A fitted model's guesses for real and hypothetical materials (not simulated directly).

crystal, symmetry, system, theory, remark, ionization energy [eV]
(0001) BaIrTeO6 surface, P312, from the bulk band edges, ML-r2SCAN, -, 2.7
CuPdP2O7, C2/c, "(010) surface, from the bulk band edges", ML-HSE06, -, 8.2
(20-1) AlCrO4F surface, C2/m, from the bulk band edges, ML-HSE06, -, 10.3
(110) Ag2RuO2F4 surface, C2/m, from the bulk band edges, ML-r2SCAN+rVV10, -, 6.7
(010) BaZn2O3 surface, Cc, from the bulk band edges, ML-r2SCAN, -, 4.7
(201) CrO2F2 surface, P21/c, from the bulk band edges, ML-HSE06, -, 10.2
(101) Sr3Sn2O5S2 surface, I4/mmm, from the bulk band edges, ML-r2SCAN, -, 4.6
(101) Ba3Ho2O6 surface, I4/mmm, from the bulk band edges, ML-r2SCAN, 4f levels left out, 4.1
(102) CaCdZn2S4 surface, I-42m, from the bulk band edges, ML-r2SCAN, -, 6.0
LiHCO3, P-1, "(221) surface, from the bulk band edges", ML-HSE06, -, 8.2
NaFeMo2O8, C2/c, "(100) surface, from the bulk band edges", ML-r2SCAN+U, -, 8.6
(110) LiNiTi(PO4)2 surface, P21/m, from the bulk band edges, ML-HSE06, -, 6.1